Estimates, from a fitted model

compound | ML-estimated coefficient of linear thermal expansion [10⁻⁶/K]
Na4SrSe3O12, 24.9
Ba2Ge2C2SN6, 11.0
CoBi2 intermetallic, 15.1
potassium erbium hydride (K3ErH6), 24.7
CaMnCO5, 10.1
Rb4NaC4SO6F3, 29.7
Nb0.9W0.1 intermetallic, 7.4
iridium nitride (Ir12N29), 4.6
samarium calcium oxide (Sm2CaO4), 11.5
magnesium indium yttrium oxide (Mg7In1.8Y1.2O2), 17.0
rubidium sodium beryllium nitride (Rb0.1Na0.9BeN), 17.0
chromium carbide (Cr4C), 11.9
strontium titanium aluminum oxide (SrTi2Al2O8) (C2/c), 4.0
CaCu3Ti3.9Fe0.1O12, 9.5
YO0.02B1.98, 8.5
In5Se, 18.7
manganese iridium silicide (Mn2.98Ir0.02Si), 12.5
Pd3Pt7 intermetallic, 9.6
lithium lanthanum antimonide (LiLaSb2), 16.9
sodium hafnium oxide (NaHf2O), 11.4
Fe5Zn3 intermetallic (P6_3/mcm), 14.5
BaEu2Ti2O8 (C2/c), 8.7
Ru0.95Os0.05 intermetallic, 6.5
barium zirconium titanium oxide (BaZr0.42Ti0.58O3), 9.1